Estimates, from a fitted model

# ML-estimated thermal conductivity k [W/(m K)]; ML-estimated H_V [HV]
K2Ge2Pb2O7: 1.53, 303
Dy₂TiO₅ [P2₁/c, No. 14]: 3.56, 882
CsBiTe2: 0.57, 80
Cd₂GdSb₂: 2.08, 200
BiNa₃Se₃ [R3m, No. 160]: 0.64, 93
RbK₂P: 0.92, 75
CeBiSe2O: 0.82, 235
CsSrV2F13: 0.99, 213
IrI4: 1.34, 113
Sc₀.₉Ti₀.₁CoSb: 3.76, 753
SrFBaBiTe₃: 0.63, 144
CsHo₀.₁La₀.₉S₂: 1.20, 183
Cu₃NbS₃.₈₈Se₀.₁₂ [P4̄3m, No. 215]: 3.74, 341
Rb0.7K0.3Cl: 2.09, 11.8
Zr0.98Te0.02IrSb: 8.2, 807
Cu₀.₅₂₅Y₀.₂₂₅Ag₀.₂InTe₂: 0.97, 192
Fe₀.₇₇Co₀.₂₃Se: 2.83, 226
EuAs12Ru4 [Im-3]: 3.35, 745
Co2.6Ti0.4O4: 5.5, 1182
SrH₄SO₆: 1.04, 129
CrH₂SNO₇: 2.03, 273
Al₁₁H₁₇C₄: 7.6, 506
Nb₀.₄₂Ta₀.₅₈Se₂: 5.2, 293
DySbSc: 10.3, 343